Estimated by a model fitted to DFT

Formula	Space group	System	Functional	Remark	Result
bulk 2H-MoS2	-	Cr_i-Cu_i complex	ML-HSE06	-	binding energy (positive if they attract) (Fermi level at the valence band's top) -0.47 eV
wurtzite GaN	-	complex of a Cu interstitial and a F interstitial	ML-HSE06	shallow levels aren't counted	ε(+1/0) − E_V 0.94 eV
tetragonal SrTiO3	I4/mcm	complex of a Mo_Sr substitution and a Ti vacancy	estimated HSE06	shallow levels aren't counted	transition level above valence band (-1/-2) 1.98 eV
wurtzite AlN	-	first-neighbour pair formed by a single Na interstitial and the Al monovacancy	ML-predicted HSE06	shallow levels aren't counted	thermodynamic charge transition level (0/-1) from the valence band 1.68 eV
zinc-blende ZnSe	-	Ca on Zn's site next to interstitial F	ML-HSE06	shallow levels aren't counted	position of the +1/0 level above the VBM 0.09 eV
bixbyite Sc2O3	-	one Nb atom in place of a host Sc atom in the first coordination shell of N occupying one O site	surrogate HSE06	shallow levels aren't counted	thermodynamic -1/-2 level above the valence band 5.7 eV
β-Ga2O3	C2/m	substitutional chlorine on the oxygen sublattice paired with lithium at a gallium site	ML-predicted HSE06	-	binding energy (positive if they attract) (between neutral defects) 4.23 eV
hafnon (HfSiO4)	-	B on Hf's site next to Sr on Si's site	surrogate HSE06	shallow levels aren't counted	-1/-2 level relative to the VBM 2.64 eV
wurtzite BeO	-	interstitial Mo atom in charge state +1	surrogate r2SCAN	-	hopping barrier for long-range diffusion 1.43 eV
β-Si3N4	-	Ag on Si's site next to B on Si's site	ML-estimated HSE06	-	binding energy (positive if they attract) (Ag_Si(-2) + B_Si(-1) → Ag_Si–B_Si(-3)) -0.42 eV
GeO2	-	C_int(-2), rutile	ML-predicted r2SCAN	-	energy barrier for diffusion (excluding formation) 1.6 eV
NiSi	-	substitutional Ag on the Si sublattice diffusing with a Si vacancy, orthorhombic	estimated r2SCAN	-	activation energy for migration 1.84 eV